These calculated values have been blurred a little, so none is exact

## AlAs (F-43m), interstitial O atoms with charge 0, zinc-blende
approximate HSE06 results
remark: The program warned of excitonic_instability at the lowest form or on the highest hop, so an electronic state may not be the lowest
migration enthalpy (in all three dimensions): 1.6 eV

## ZrN (Fm-3m), Ti_Zr with a neighbouring V_Zr, rock-salt
approximate r2SCAN results
remark: The lowest form has the vacancy as far from the guest as the definition allows, so they may repel, and be kept together only by the definition
hopping barrier for long-range diffusion (in all three dimensions): 4.28 eV

## SiGe, interstitial Zr atoms in the +1 charge state, ordered zinc-blende, unpaired electrons: 3
approximate r2SCAN results
remark: If the spin changes on the way, to 1 unpaired electrons, the barrier in r2SCAN could be as low as 1.99 eV; If the spin changes on the way, to 1 unpaired electrons, the barrier in HSE06 could be as low as 2.05 eV
rate-limiting migration barrier (in all three dimensions): 2.17 eV

## zinc-blende GaSb, Fe interstitial [+1], unpaired electrons: 3
approximate r2SCAN results
remark: The search reached its limit of time before it had tried every likely hop, so a lower path is likelier than usual; The lowest form's or the saddle's largest moves, in the smaller cell and then in HSE06, add up to over 0.8 Å, so HSE06's value is less sure
migration barrier (in all three dimensions): 0.74 eV